Surrogate-model predictions

ML-predicted HSE06 predicts that a nearest-neighbor pair of interstitial O and a Na_i interstitial in α-quartz SiO2 (remark: shallow levels aren't counted) has a charge transition level (0/-1) below the conduction band minimum of 4.52 eV.
ML-estimated HSE06 predicts that S on O's site next to Sc on Zr's site in monoclinic ZrO2 (remark: shallow levels aren't counted) has a depth of the +1/-1 level below the CBM of 2.96 eV.
ML-predicted HSE06 gives Au on C's site next to Sn on C's site in C in Fd-3m (remark: shallow levels aren't counted) a 0/-1 transition level relative to the CBM (downward) of 3.21 eV.
surrogate HSE predicts that a Be-for-Ga substitution adjacent to the vanadium interstitial in beta-gallium oxide (remark: shallow levels aren't counted) has a charge-state transition level (+2/+1) under the CBM of 1.55 eV.
ML-estimated HSE06 gives the In_C substitutional defect next to a single N atom replacing C in 4H-SiC in P63mc (remark: shallow levels aren't counted) a transition level below conduction band (+2/+1) of 2.56 eV.
surrogate HSE06 gives the Hf_In-N_i pair in bixbyite In2O3 (remark: shallow levels aren't counted) a transition level below conduction band (+3/+2) of 1.76 eV.
ML-estimated HSE06 predicts that Al on the Si sublattice and the N_Ge substitutional defect on neighbouring sites in zinc-blende SiGe (an ordered alloy) (remark: shallow levels aren't counted) has a ε(0/-1) measured down from the conduction band edge of 0.32 eV.
ML-HSE06 gives an interstitial F atom and the Be interstitial side by side in monoclinic HfO2 (remark: shallow levels aren't counted) a +1/-1 thermodynamic level below the CBM of 1.04 eV.
ML-estimated HSE06 gives the first-neighbour pair formed by a single F atom replacing O and Fe occupying one Zr site in zircon, ZrSiO4 (remark: shallow levels aren't counted) a E_C − ε(+2/+1) of 6.15 eV.
estimated HSE06 predicts that P on the Si site next to a Zn atom occupying a Si site in sinoite (Si2N2O) (remark: shallow levels aren't counted) has a transition level below conduction band (+1/0) of 6.23 eV.
ML-predicted HSE06 predicts that one Ta atom in place of a host La atom next to Be on the La sublattice in hexagonal La2O3 (remark: shallow levels aren't counted) has a transition level below conduction band (-3/-4) of 0.07 eV.
ML-HSE06 predicts that the Co interstitial with the Be_W substitutional defect as its nearest neighbour in bulk 2H-WS2 (remark: shallow levels aren't counted) has a depth of the 0/-1 level below the CBM of 1.39 eV.
estimated HSE06 gives I on the O site next to a H atom at an interstitial site in rutile GeO2 (remark: shallow levels aren't counted) a ε(+3/+2) measured down from the conduction band edge of 3.7 eV.
surrogate HSE06 predicts that substitutional P on the O sublattice beside C on the Al site in alpha-Al2O3 in R-3c (remark: shallow levels aren't counted) has a E_C − ε(+4/+2) of 6.06 eV.
surrogate HSE06 predicts that a nearest-neighbor pair of Nb on the Mg site and B replacing a Mg atom in MgO in Fm-3m (remark: shallow levels aren't counted) has a distance of the +2/+1 level below the conduction band of 1.7 eV.
estimated HSE06 gives Mn on Al's site next to Se on N's site in wurtzite AlN (remark: shallow levels aren't counted) a distance of the 0/-1 level below the conduction band of 0.27 eV.
ML-predicted HSE06 predicts that a complex of Ag replacing a Si atom and an extra, interstitial Ni atom in diamond cubic Si in Fd-3m (remark: shallow levels aren't counted) has a transition level below conduction band (+1/0) of 0.94 eV.
surrogate HSE06 predicts that In on Zr's site next to Ta on Hf's site in Hf0.5Zr0.5O2 in hafnia's polar orthorhombic form, with Hf and Zr in alternate (001) planes (remark: shallow levels aren't counted) has a transition level below conduction band (0/-1) of 0.76 eV.
ML-estimated HSE06 predicts that Ta on B's site next to a vacancy of B in hexagonal BN (remark: shallow levels aren't counted) has a transition level below conduction band (0/-1) of 2.44 eV.
ML-estimated HSE06 gives the first-neighbour pair formed by Cl substituting for Ge and interstitial Be in germanium (remark: shallow levels aren't counted) a depth of the +3/+1 level below the CBM of 0.7 eV.
estimated HSE06 gives the first-neighbour pair formed by Cd occupying one Ga site and substitutional W on the Ga site in CuAu-I ordered InGaAs2 (an ordered alloy) (remark: shallow levels aren't counted) a transition level below conduction band (+1/0) of 0.15 eV.
ML-HSE06 gives Mg substituting for Sc as a nearest neighbour of Ga occupying one Sc site in cubic Sc2O3 in Ia-3 (remark: shallow levels aren't counted) a +1/0 thermodynamic level below the CBM of 4.99 eV.
ML-HSE06 gives a Sc_Cu substitution beside Re at a Cu site in cuprite Cu2O (remark: shallow levels aren't counted) a transition level below conduction band (+3/+2) of 1.67 eV.
estimated HSE06 predicts that a nearest-neighbor pair of a Te_O substitution and Sr substituting for Y in bixbyite Y2O3 (remark: shallow levels aren't counted) has a +3/+1 thermodynamic level below the CBM of 4.58 eV.